Calculated results with some random noise added

compound & symmetry & case & method & remark & result \\
\hline
zinc-blende SiGe & F$\bar{4}$3m & (P$_\text{Si}$–As$_\text{Si}$) defect complex, compositionally ordered alloy & approximate hybrid DFT (HSE06) & As_Si–P_Si can rearrange into a lower defect; P_Si(+1) can rearrange into a lower defect & binding energy E$_{b}$ (energy released on pairing) for E$_{F}$ at midgap -0.19 eV \\
diamond-cubic silicon & Fd$\bar{3}$m & migration of the chlorine interstitial, q=+1 & approximate DFT (r2SCAN) & The program warned of excitonic_instability at the lowest form or on the highest hop, so an electronic state may not be the lowest; At the highest saddle the closed shell isn't the lowest electronic state & three-dimensional migration energy 2.31 eV \\
IGZO (InGaZnO$_{4}$) & P2/m & (Sn$_\text{Ga}$–Si$_\text{Ga}$) defect complex, compositionally ordered alloy & approximate hybrid DFT (HSE06) & - & binding energy E$_{b}$ (energy released on pairing) for E$_{F}$ at the CBM -0.42 eV \\
4H-SiC & P63mc & N on C's site next to S on C's site & approximate hybrid DFT (HSE06) & - & (+1/+2) double donor level below the conduction band 1.25 eV \\
wurtzite GaN & P63mc & Mn on Ga's site next to Sc on Ga's site & approximate hybrid DFT (HSE06) & - & binding energy E$_{b}$ (energy released on pairing) for (Mn$_\text{Ga}$-Sc$_\text{Ga}$)$^{0}$ from Mn$_\text{Ga}^{0}$ + Sc$_\text{Ga}^{0}$ 0.55 eV \\
C & Fd-3m & Br migration by the interstitial mechanism, diamond-cubic, charge +1 & approximate DFT (r2SCAN) & - & three-dimensional migration energy 5.69 eV \\
beta-silicon nitride & P6$_{3}$/m & (Si$_\text{N}$–C$_\text{N}$) defect complex & approximate hybrid DFT (HSE06) & the host may rearrange around C_N–Si_N(+4); C_N–Si_N(+4) may not be converged; the host may rearrange around C_N–Si_N(+2) & (+2/+4) transition level above the valence band -0.85 eV \\
Cu2O & Pn-3m & Sn migration by the interstitial mechanism, cuprite, charge 0 & approximate DFT (r2SCAN) & The lowest form's or the saddle's largest moves, in the smaller cell and then in HSE06, add up to over 0.8 Å, so HSE06's value is less sure & three-dimensional migration energy 0.73 eV \\
sinoite (disilicon dinitride oxide) & - & (Va$_\text{Si}$–Va$_\text{N}$) defect complex & approximate hybrid DFT (HSE06) & v_N–v_Si(-2) can rearrange into a lower defect; v_N–v_Si can rearrange into a lower defect; v_N(0) can rearrange into a lower defect; v_N can rearrange into a lower defect; the host may rearrange around v_Si(-2); v_Si can rearrange into a lower defect & binding energy E$_{b}$ (energy released on pairing) for (Va$_\text{N}$-Va$_\text{Si}$)$^{-2}$ from Va$_\text{N}^{0}$ + Va$_\text{Si}^{-2}$ 4.98 eV \\
monoclinic zirconium dioxide & P2$_{1}$/c & (Y$_\text{Zr}$–C$_\text{O}$) defect complex & approximate hybrid DFT (HSE06) & - & binding energy E$_{b}$ (energy released on pairing) for (C$_\text{O}$-Y$_\text{Zr}$)$^{+2}$ from C$_\text{O}^{+3}$ + Y$_\text{Zr}^{-1}$ 0.87 eV \\
molybdenite (molybdenum disulphide) & P6$_{3}$/mmc & (Va$_\text{Mo}$–Nb$_\text{Mo}$) defect complex & approximate hybrid DFT (HSE06) & - & binding energy E$_{b}$ (energy released on pairing) for (Nb$_\text{Mo}$-Va$_\text{Mo}$)$^{0}$ from Nb$_\text{Mo}^{-1}$ + Va$_\text{Mo}^{0}$ + h⁺ 0.13 eV \\
h-BN & P63/mmc & B on N's site next to Be on B's site & approximate hybrid DFT (HSE06) & - & binding energy E$_{b}$ (energy released on pairing) for (B$_\text{N}$-Be$_\text{B}$)$^{-1}$ from B$_\text{N}^{0}$ + Be$_\text{B}^{-1}$ 0.22 eV \\